Machine-learning estimates, not calculations

{"formula": "BiOI (001) (P4/nmm) covered by Ni3Sn4 (001) (C2/m)", "xc": "ML-r2SCAN+rVV10", "remark": "this method failed a lab check: work of separation", "work of separation [J/m²]": 0.41}
{"formula": "MoSi2 (001) (I4/mmm) covered by VN (100) (Fm-3m)", "xc": "ML-r2SCAN+rVV10", "work of separation [J/m²]": 1.89}
{"formula": "Cd (0001) coating on NiSi2 (110)", "xc": "ML-r2SCAN+rVV10", "remark": "this method has passed no lab check, and failed one on pairs that react", "work of separation [J/m²]": 1.26}
{"formula": "Bi2GeTe4 (0001) (R-3m) covered by W (110) (Im-3m)", "xc": "ML-r2SCAN+rVV10", "remark": "this method failed a lab check: work of separation", "work of separation [J/m²]": 1.9}
{"formula": "Si (100) (Fd-3m) covered by NbIr (110) (P4/mmm)", "xc": "ML-r2SCAN+rVV10", "remark": "this method failed a lab check: work of separation", "work of separation [J/m²]": 4.94}
{"formula": "V2B3 (010) (Cmcm) covered by IrO2 (110) (P4_2/mnm)", "xc": "ML-r2SCAN+rVV10", "work of separation [J/m²]": 4.51}
{"formula": "WS2 (0001) (P6_3/mmc) covered by Zr (10-11) (P6_3/mmc)", "xc": "ML-r2SCAN+rVV10", "remark": "this method failed a lab check: work of separation", "work of separation [J/m²]": 1.97}
{"formula": "Y2C (10-14) (R-3m) covered by TiSb2 (110) (I4/mcm)", "xc": "ML-r2SCAN+rVV10", "work of separation [J/m²]": 1.96}
{"formula": "Fm-3m ThN(100) on P63/mmc Na3As(0001)", "xc": "ML-r2SCAN+rVV10", "remark": "this method failed a lab check: work of separation", "work of separation [J/m²]": 0.61}
{"formula": "I4/m Nb4N5(001) on P42/mnm IrO2(110)", "xc": "ML-r2SCAN+rVV10", "work of separation [J/m²]": 3.14}
{"formula": "AlTi4N3 (0001) (P6_3/mmc) covered by Au (100) (Fm-3m)", "xc": "ML-r2SCAN+rVV10", "work of separation [J/m²]": 4.44}
{"formula": "MgAl2C2 (10-11) (P-3m1) covered by TmMg (100) (Pm-3m)", "xc": "ML-r2SCAN+rVV10", "remark": "this method failed a lab check: work of separation", "work of separation [J/m²]": 1.99}
{"formula": "GaAs (100) (F-43m) covered by ZrIr3 (100) (Pm-3m)", "xc": "ML-r2SCAN+rVV10", "remark": "this method failed a lab check: work of separation", "work of separation [J/m²]": 3.95}
{"formula": "R32 Ni3S2(10-11) on Pnnm CrB4(101)", "xc": "ML-r2SCAN+rVV10", "work of separation [J/m²]": 2.73}
{"formula": "I-4 Zr3Te(101) on P63/mmc MoS2(0001)", "xc": "ML-r2SCAN+rVV10", "remark": "this method failed a lab check: work of separation", "work of separation [J/m²]": 1.14}
{"formula": "C2/m TaSb2(20-1) on Pbcn V2C(110)", "xc": "ML-r2SCAN+rVV10", "work of separation [J/m²]": 3.31}
{"formula": "Pb2OClF (001) (Cmme) covered by YSi2 (10-11) (P6/mmm)", "xc": "ML-r2SCAN+rVV10", "remark": "this method failed a lab check: work of separation", "work of separation [J/m²]": 0.96}
{"formula": "ScSe (100) (Fm-3m) covered by Rh (100) (Fm-3m)", "xc": "ML-r2SCAN+rVV10", "work of separation [J/m²]": 2.95}
{"formula": "BaTe (100) (Fm-3m) covered by Nb3Ge (110) (Pm-3n)", "xc": "ML-r2SCAN+rVV10", "remark": "this method failed a lab check: work of separation", "work of separation [J/m²]": 1.14}
{"formula": "SiO2 (10-10) (P3_221) covered by Hf2Ge (112) (I4/mcm)", "xc": "ML-r2SCAN+rVV10", "remark": "this method failed a lab check: work of separation", "work of separation [J/m²]": 3.39}
{"formula": "Cs2PbCl6 (100) (Fm-3m) covered by CoPt (001) (P4/mmm)", "xc": "ML-r2SCAN+rVV10", "remark": "this method failed a lab check: work of separation", "work of separation [J/m²]": 0.56}
{"formula": "LaVO4 (001) (P2_1/c) covered by Ag2O (110) (Pn-3m)", "xc": "ML-r2SCAN+rVV10", "work of separation [J/m²]": 0.92}
{"formula": "Mo2N (001) (I4_1/amd) covered by W5Si3 (100) (I4/mcm)", "xc": "ML-r2SCAN+rVV10", "work of separation [J/m²]": 2.85}
{"formula": "F-43m NbRuSb(110) on F-43m ScPdSb(100)", "xc": "ML-r2SCAN+rVV10", "work of separation [J/m²]": 2.09}